These calculated values have been blurred a little, so none is exact

cuprite Cu₂O, migration of the Ca interstitial, +2 charge state
functional: approximate r2SCAN
migration barrier (in all three dimensions): 0.04 eV

polar orthorhombic HfO₂, migration of the Al interstitial, +1 charge state
functional: approximate r2SCAN
migration barrier (along [0 0 1]): 2.33 eV

zincblende GaP, diffusion of the Y_{Ga}-Va_{Ga} complex, -3 charge state
functional: approximate r2SCAN
migration barrier (in all three dimensions): 2.51 eV

zincblende BAs, migration of the vanadium interstitial, neutral, unpaired electrons: 1
functional: approximate HSE06
remark: If the spin changes on the way, to 3 unpaired electrons, the barrier in r2SCAN could be as low as 2.75 eV; If the spin changes on the way, to 3 unpaired electrons, the barrier in HSE06 could be as low as 2.60 eV
migration barrier (in all three dimensions): 3.24 eV